Properties predicted by machine learning for materials that may not exist

ML-r2SCAN run on Pd18Pt3Rh5Au10 [R-3, #148] finished: Drude plasma frequency = 3.71 eV
ML-r²SCAN, from the Fermi surface run on Ru2GeZn [Fm-3m, #225] finished: mean plasma energy ħω_p = 7.06 eV
ML-r2SCAN run on LaMg2CrIn5GaNi [P3m1, #156] finished: Drude plasma frequency = 3.29 eV
ML-r2SCAN run on MnRhBe2 [Fm-3m] finished: Drude plasma frequency = 5.99 eV
ML-r2SCAN run on Ba2CuTe3 [P-1, #2] finished: Drude plasma frequency = 1.37 eV
ML-r2SCAN run on Cu3BaCr8S16 [R3m, #160] finished: Drude plasma frequency = 1.15 eV
ML-r2SCAN run on Sr2Rh [Pnma, #62] finished: Drude plasma frequency = 2.38 eV
ML-r²SCAN, from the Fermi surface run on Ba2GaAsN [P21/m] finished: mean plasma energy ħω_p = 2.27 eV
ML-r2SCAN run on SrGa12CoCu2Ni [Pmma] finished: Drude plasma frequency = 4.44 eV
ML-r2SCAN run on La2RuAuAl4 [P3m1] finished: Drude plasma frequency = 3.48 eV
ML-r2SCAN run on Sc5Pt4Al [P4/mmm] finished: Drude plasma frequency = 5.31 eV
ML-r2SCAN run on CrZn6 [Fm-3m] finished: Drude plasma frequency = 3.85 eV
ML-r2SCAN run on ScZr5N4 [C2/m] finished: Drude plasma frequency = 3.09 eV
ML-r2SCAN run on Y2Rh5B4 [Fmmm, #69] finished: Drude plasma frequency = 3.28 eV
ML-r2SCAN run on Ba6Al3Ga7AgPd2 [C2/m] finished: Drude plasma frequency = 2.54 eV
ML-r2SCAN run on Y4Zn3CuAu8 [P4/mmm] finished: Drude plasma frequency = 5.49 eV